| formula | symmetry | theory | result |
|---|---|---|---|
| defect chalcopyrite In$_{2}$HgSe$_{4}$ | - | ML-DFT-r2SCAN | r2SCAN-calculated ε$_{inf}$ 7.7 |
| Ti$_{4}$Lu$_{2}$O$_{11}$ | R$\bar{3}$c, #167 | ML-HSE06, on the structure from r²SCAN | high-frequency dielectric constant (HSE06) 5.2 |
| elpasolite InLiK$_{2}$F$_{6}$ | - | ML-DFT-HSE06 | optical permittivity ε$_{opt}$ 2.0 |
| Y$_{2}$Sr$_{3}$O$_{5}$F$_{2}$ | I4/mmm, #139 | ML-DFT-HSE06 | optical permittivity ε$_{opt}$ 3.0 |
| Ga$_{2}$AlCa$_{6}$Sr$_{3}$Sb$_{3}$O$_{21}$ | P$\bar{1}$, #2 | ML-DFT-HSE06 | optical permittivity ε$_{opt}$ 3.6 |
| CrCsF$_{4}$ | P4/mbm, #127 | ML-DFT-HSE06 | optical permittivity ε$_{opt}$ 2.4 |
| Ga$_{3}$TlLu$_{2}$Rb$_{3}$Cl$_{17}$ | P$\bar{1}$, #2 | ML-r²SCAN and r²SCAN+rVV10 | optical permittivity ε$_{opt}$ 2.8 |
| BaZrY$_{2}$O$_{6}$ | R$\bar{3}$, #148 | ML-DFT-r2SCAN | optical permittivity ε$_{opt}$ 3.7 |
| Ba6FeCo3Ni3O16 | Cmmm | ML-r²SCAN+U and PBEsol+U | optical permittivity ε$_{opt}$ 7.5 |
| Ba$_{2}$GeO$_{4}$ | P2$_{1}$/m, #11 | ML-DFT-HSE06 | optical permittivity ε$_{opt}$ 3.1 |
| FeNi$_{2}$O$_{4}$ | Cmmm, #65 | ML-DFT-r2SCAN | optical permittivity ε$_{opt}$ 6.7 |
| MgHfTa2O8 | C2/c | ML-DFT-HSE06 | optical permittivity ε$_{opt}$ 4.1 |
| Sr2La2TaInO9 | I4/mcm | ML-DFT-HSE06 | optical permittivity ε$_{opt}$ 4.0 |
| Tb$_{2}$Po$_{2}$O$_{7}$ | Fd$\bar{3}$m, #227 | ML-DFT-r2SCAN | optical permittivity ε$_{opt}$ 5.8 |
| BeO | P6$_{3}$mc, #186 | ML-HSEsol | optical permittivity ε$_{opt}$ 2.9 |
| RbCs$_{2}$SbF$_{6}$ | Fm$\bar{3}$m, #225 | ML-DFT-HSE06 | optical permittivity ε$_{opt}$ 2.3 |